Machine-learning estimates, not calculations

We ran surrogate r2SCAN+rVV10 on GdSb(100) [Fm-3m] deposited on Co(111) [Fm-3m] and found that its work of separation is 2.57 J/m².

When P63/mmc Hf2S(10-12) on Immm Nb3B4(001) is calculated with surrogate r2SCAN+rVV10, the work of separation is 4.39 J/m².